These calculated values have been blurred a little, so none is exact

monoclinic HfO2, nearest-neighbour configuration of Y substituting for Hf and Mg at a site normally held by Hf; approximate HSE06 (remark: the host may rearrange around Mg_Hf–Y_Hf(+1); the host may rearrange around Mg_Hf(+1)); pair binding energy (Mg_Hf(+1) + Y_Hf(0) → Mg_Hf–Y_Hf(+1)): 0.88 eV